{"compound": "Ca3SrO4", "space_group": "Cmmm", "method": "ML-r2SCAN", "mass-specific isochoric heat capacity at 298 K [J/g·K]": 0.627}
{"compound": "Pd8 Ti1 Y3", "space_group": "No. 160", "method": "ML-r2SCAN", "maximum plasma energy ħω_p [eV]": 3.03}